# Neural-network predictions for materials that may not exist

Task: estimate the ML model of the study of a defect (r²SCAN, against HSE06's band edges) result for a bismuth-for-silicon substitution (Bi_Si) in zinc silicate-IV (remark: further charges may be stable).
Answer: defect's formation energy in mid-gap, under the growth that favours it 2.81 eV

Q: What does an ML model of the study of a defect (r²SCAN, against HSE06's band edges, with one trapped carrier's self-interaction removed) give for a bismuth-for-silicon substitution (Bi_Si) in silicon disulfide [I-42d, No. 122] (remark: further charges may be stable)?
A: The defect's formation energy in mid-gap, under the growth that favours it is 1.61 eV.

Q: What does ML-r²SCAN with HSE06 band edges give for a chlorine-for-selenium substitution (Cl_Se) in silver hexaselenohypodiphosphate [P2_12_12_1, No. 19] (in the growth environment that most promotes this defect) (remark: further charges may be stable)?
A: The formation energy with Fermi level in mid gap is 1.08 eV.

Q: What does ML-r²SCAN with HSE06 band edges give for a native calcium interstitial (Ca_i) in CaF3Na [Pnma, No. 62] (in the growth environment that most promotes this defect) (remark: further charges may be stable)?
A: The formation energy with Fermi level in mid gap is -2.07 eV.

Q: What does ML-r²SCAN with HSE06 band edges give for a sulfur-site vacancy (V_S) in C2In4SSe [I-4, No. 82] (in the growth environment that most promotes this defect) (remark: further charges may be stable)?
A: The formation energy with Fermi level in mid gap is 0.71 eV.

Q: What does an ML model of the study of a defect (r²SCAN, against HSE06's band edges) give for a manganese-for-aluminum substitution (Mn_Al) in Al4C2SSe [I-4, No. 82] (remark: further charges may be stable)?
A: The defect's formation energy in mid-gap, under the growth that favours it is 1.84 eV.

Task: estimate the ML-r²SCAN with HSE06 band edges result for a hydrogen interstitial (H_i) in Ca2O3Zn [Cmc2_1, No. 36] (in the growth environment that most promotes this defect) (remark: further charges may be stable).
Answer: formation energy with Fermi level in mid gap 0.46 eV

Q: What does ML-r²SCAN with HSE06 band edges give for Sc on W's site in ScWN3 [C2/c] (in the growth that favours it most) (remark: further charges may be stable)?
A: The formation energy with Fermi level in mid gap is 4.32 eV.

Q: What does ML-r²SCAN with HSE06 band edges give for interstitial Sr in Sr3B2C5 [I4/mcm] (in the growth that favours it most) (remark: further charges may be stable)?
A: The formation energy with Fermi level in mid gap is 2.36 eV.

Q: What does an ML model of the study of a defect (r²SCAN+rVV10, against HSE06's band edges) give for As on P's site in Ca3P2 [C2/m] (remark: further charges may be stable)?
A: The defect's formation energy in mid-gap, under the growth that favours it is 0.22 eV.

Task: estimate the ML-r²SCAN with HSE06 band edges result for a niobium antisite on the magnesium site (Nb_Mg) in magnesium niobate [P4_2/mnm, No. 136] (in the growth environment that most promotes this defect) (remark: further charges may be stable).
Answer: formation energy with Fermi level in mid gap -2.72 eV

Q: What does ML-r²SCAN with HSE06 band edges give for Cd vacancy in Zn3Cd9Te3SeS8 [P-1] (in the growth that favours it most) (remark: further charges may be stable)?
A: The formation energy with Fermi level in mid gap is 1.44 eV.

Q: What does ML-r²SCAN with HSE06 band edges give for a gadolinium-for-strontium substitution (Gd_Sr) in GaGeNSr2 [P2_1/m, No. 11] (in the growth environment that most promotes this defect) (remark: further charges may be stable)?
A: The formation energy with Fermi level in mid gap is 0.37 eV.

Task: estimate the ML-r²SCAN with HSE06 band edges result for a hydrogen interstitial (H_i) in titanium dioxide [P4_12_12, No. 92] (in the growth environment that most promotes this defect) (remark: further charges may be stable).
Answer: formation energy with Fermi level in mid gap -0.23 eV

Task: estimate the ML-r²SCAN with HSE06 band edges result for Gd on Ba's site in BaBi2B4O10 [P21/c] (in the growth that favours it most) (remark: further charges may be stable).
Answer: formation energy with Fermi level in mid gap 0.62 eV

Task: estimate the ML-r²SCAN+rVV10 with HSE06 band edges result for an iodine-for-oxygen substitution (I_O) in arsenic monoxide [P-6m2, No. 187] (in the growth environment that most promotes this defect) (remark: further charges may be stable).
Answer: formation energy with Fermi level in mid gap 2.15 eV

Q: What does ML-r²SCAN with HSE06 band edges give for an arsenic-for-sulfur substitution (As_S) in AuGaS2 [Cc, No. 9] (in the growth environment that most promotes this defect) (remark: further charges may be stable)?
A: The formation energy with Fermi level in mid gap is 0.84 eV.

Q: What does ML-r²SCAN with HSE06 band edges give for Cl on S's site in Sc2S3 [Fddd] (in the growth that favours it most) (remark: further charges may be stable)?
A: The formation energy with Fermi level in mid gap is -0.50 eV.

Q: What does ML-r²SCAN+rVV10 with HSE06 band edges give for a bismuth-for-tellurium substitution (Bi_Te) in cadmium telluride [P6_422, No. 181] (in the growth environment that most promotes this defect) (remark: further charges may be stable)?
A: The formation energy with Fermi level in mid gap is 0.84 eV.

Task: estimate the ML model of the study of a defect (r²SCAN, against HSE06's band edges, with one trapped carrier's self-interaction removed) result for a zinc interstitial (Zn_i) in Al3IrO6 [R-3, No. 148] (remark: further charges may be stable).
Answer: defect's formation energy in mid-gap, under the growth that favours it 6.39 eV

Task: estimate the ML-r²SCAN+rVV10 with HSE06 band edges result for a silver-site vacancy (V_Ag) in AgCa2InTe4 [I-42m, No. 121] (in the growth environment that most promotes this defect) (remark: further charges may be stable).
Answer: formation energy with Fermi level in mid gap 0.32 eV

Q: What does ML-r²SCAN with HSE06 band edges give for interstitial Sr in SrBi2O4 [C2/c] (in the growth that favours it most) (remark: further charges may be stable)?
A: The formation energy with Fermi level in mid gap is 2.10 eV.

Q: What does ML-r²SCAN with HSE06 band edges give for a calcium-for-strontium substitution (Ca_Sr) in GeO6SrTe [P312, No. 149] (in the growth environment that most promotes this defect) (remark: further charges may be stable)?
A: The formation energy with Fermi level in mid gap is 0.22 eV.

Task: estimate the ML-r²SCAN with HSE06 band edges result for a sulfur-site vacancy (V_S) in O6S8Ta2U2Zn3 [P-1, No. 2] (in the growth environment that most promotes this defect) (remark: further charges may be stable).
Answer: formation energy with Fermi level in mid gap 0.88 eV